Estimated by a model fitted to DFT

At the surrogate HSE06 level, Ta on C's site next to interstitial C in 4H-SiC shows a binding energy (positive if they attract) (Ta_C(+1) + C_i(+1) → Ta_C–C_i(+2)) of 0.67 eV.

At the ML-predicted HSE06 level, a single B atom replacing Y next to the N-on-O substitution in cubic Y2O3 shows a binding energy (positive if they attract) (B_Y(-2) + N_O(-1) → B_Y–N_O(-3)) of 0.24 eV.

At the ML-estimated HSE06 level, beryllium substituting for aluminum next to bromine at an oxygen site in α-Al2O3 in R-3c shows a binding energy for E_F pinned at the conduction band's bottom of 0.69 eV.

At the ML-predicted HSE06 level, a P_N substitution paired with a H interstitial in beta-Si3N4 shows a binding energy (attraction positive) for P_N(0) + H_i(+1) → P_N–H_i(+1) of 0.4 eV.